A fitted model's guesses (not simulated directly):

Compound  Symmetry  Case  Method  Remark  Result
Sc5Ga2Zn  I4/mcm, No. 140  -  ML-r²SCAN  -  plasma energy 1.82 eV
Ta2AlC on Si(110)  -  -  ML-r²SCAN  -  interfacial energy 0.48 J m-2
Er2B4Ir (001) surface  Immm, No. 71  -  ML-r²SCAN  -  E_vac − E_F 2.82 eV
β-Al0.75In0.25GaO3/β-Al1.25In0.5Ga0.25O3 on β-Ga2O3(001)  -  -  an ML model of a dielectric-dependent hybrid+SOC  this method failed a lab check  CBO (β-Al1.25In0.5Ga0.25O3 − β-Al0.75In0.25GaO3) 0.01 eV
Sc6TeO12 (01-15) surface  R-3, No. 148  -  ML-r²SCAN  -  VBM depth below vacuum 6.48 eV
AgMgHgAlO4  P2/m, No. 10  -  ML-r²SCAN+rVV10  -  effective mass of electrons 0.54 m₀
Nb2Se3/ZnO(0001) Schottky junction  -  -  ML-r²SCAN  -  interfacial energy 0.08 J m-2
a-Ge0.51Se0.31Si0.12S0.06  -  -  ML-r²SCAN+D3  a learned potential made the glass  estimated band gap (tail states excluded) 1.36 eV
amorphous Al63Si37 oxide  -  -  ML-r²SCAN+rVV10  a learned potential made the glass  energy of formation ΔE_f -3.09 eV per atom
C2H2O4  P6_322, No. 182  -  ML-r²SCAN  -  B_0 31.8 GPa
Hf5Ag2  P-3m1, No. 164  -  ML-r²SCAN  -  formation energy from the elements 0.01 eV per atom
VN  P6_3mc, No. 186  -  ML-HSE  -  estimated E_gap 0.09 eV
CaHf2ZrN4  P2/m  Ca migration by the interstitial mechanism, path: the easiest  ML-r²SCAN on a learned potential's paths  -  E_mig 0.98 eV
Cd2TiWO6  P21/c  -  ML-r²SCAN  -  modulus of rigidity 83 GPa
LiBSe2  I-42d, No. 122  H at an interstitial site (H_i), in the growth limit that most favours this defect  ML-r²SCAN with HSE06 band edges  further charges may be stable  defect formation enthalpy with the Fermi energy at midgap 1.86 eV
53Al2O3·38La2O3·9Ta2O5 glass  -  -  ML-r²SCAN with HSE06's shift  a learned potential made the glass; this method failed a lab check  estimated Tauc gap energy E_T 5.54 eV